Estimates for ideal, clean interfaces

I4/mcm Pt3Ge (101) deposited on Pmmn CuTe (001) / surrogate r²SCAN+rVV10 / work of separation: 0.91 J/m²
Pm-3n W(110) on I4/mcm Mo5Si3(110) / surrogate r²SCAN+rVV10 / work of separation: 5.17 J/m²